The (001) surface plane of SbP8 (space group P-1) (from the bulk band edges) was studied in ML-HSE06, where its valence band maximum below the vacuum level equals 5.2 eV. Within ML-HSE06, the (100) surface of AlF3 (space group Pm-3m) (from the bulk band edges) is found to have a valence band maximum below the vacuum level of 12.1 eV. Within ML-r2SCAN, the (010) surface plane of Gd4SeOS6 (space group Pmn21) (from the bulk band edges) is found to have a valence band maximum below the vacuum level of 5.6 eV. The (114) surface plane of HfCeGe2O8 (space group I-4m2) (from the bulk band edges) was studied in ML-HSE06, where its valence band maximum below the vacuum level equals 8.5 eV. Within ML-r2SCAN, the (010) surface plane of ZnLuO3 (space group P21/c) (from the bulk band edges) is found to have a valence band maximum below the vacuum level of 5.8 eV. The (11-3) surface plane of HgMgSe2 (space group C2/m) (from the bulk band edges) was studied in ML-r2SCAN+rVV10, where its valence band maximum below the vacuum level equals 5.8 eV. Within ML-HSE06, the (100) surface of Cu2AgPSeS3 (space group Fmm2) (from the bulk band edges) is found to have a valence band maximum below the vacuum level of 5.9 eV. Within ML-r2SCAN, the (001) surface plane of Ni3(AsO4)2 (nickel(II) arsenate) (space group P21/c) (from the bulk band edges) is found to have a valence band maximum below the vacuum level of 6.5 eV. Within ML-HSE06, the (114) surface plane of LaNF2 (space group Immm) (from the bulk band edges) is found to have a valence band maximum below the vacuum level of 5.5 eV. The (111) surface plane of Ba3Ge2Si2Te (space group Fddd) (from the bulk band edges) was studied in ML-r2SCAN+rVV10, where its valence band maximum below the vacuum level equals 3.3 eV. Within ML-r2SCAN, the (10-1) surface plane of InScCaTeSe6 (space group C2) (from the bulk band edges) is found to have a valence band maximum below the vacuum level of 5.6 eV. The (001) surface plane of AlMg2AgSe4 (space group I-42m) (from the bulk band edges) was studied in ML-r2SCAN+rVV10, where its valence band maximum below the vacuum level equals 7.2 eV. The (001) surface plane of WNaCsS4 (space group P21/m) (from the bulk band edges) was studied in ML-HSE06, where its valence band maximum below the vacuum level equals 5.5 eV. The (010) surface plane of CaAlO4B (space group Ccc2) (from the bulk band edges) was studied in ML-HSE06, where its valence band maximum below the vacuum level equals 7.3 eV. The (112) surface of BaBiSe2F (space group P4/nmm) (from the bulk band edges) was studied in ML-r2SCAN+rVV10, where its valence band maximum below the vacuum level equals 4.8 eV. Within ML-r2SCAN, the (10-12) surface plane of VLuO2 (space group P63/mmc) (from the bulk band edges) is found to have a valence band maximum below the vacuum level of 3.4 eV. The (11-1) surface plane of Ba5Ge2N6 (space group C2/c) (from the bulk band edges) was studied in ML-HSE06, where its valence band maximum below the vacuum level equals 2.4 eV. Within ML-HSE06, the (010) surface plane of C10H18O6 (space group P21/c) (from the bulk band edges) is found to have a valence band maximum below the vacuum level of 7.1 eV. Within ML-HSE06, the (01-12) surface plane of PtNiF6 (space group R-3) (from the bulk band edges) is found to have a valence band maximum below the vacuum level of 10.1 eV. Within ML-HSE06, the (21-30) surface plane of Sn3Mg2O8 (space group P63mc) (from the bulk band edges) is found to have a valence band maximum below the vacuum level of 7.9 eV. Within ML-HSE06, the (110) surface plane of Al2S3 (aluminium sulfide) (space group Pccn) (from the bulk band edges) is found to have a valence band maximum below the vacuum level of 7.4 eV. The (100) surface plane of Cs2O2·8H2O (space group C2/c) (from the bulk band edges) was studied in ML-r2SCAN+rVV10, where its valence band maximum below the vacuum level equals 4.9 eV. Within ML-r2SCAN+U, the (110) surface plane of PaCoBa2O6 (space group Fm-3m) (from the bulk band edges) is found to have a valence band maximum below the vacuum level of 6.1 eV. The (010) surface plane of RuGeS (space group P21/c) (from the bulk band edges) was studied in ML-HSE06, where its valence band maximum below the vacuum level equals 5.6 eV.